C15H13N3OS2 (space group P-1), interstitial O
functional: ML-r²SCAN with HSE06 band edges
remark: further charges may be stable
(0/−1) level relative to the valence band maximum: 2.49 eV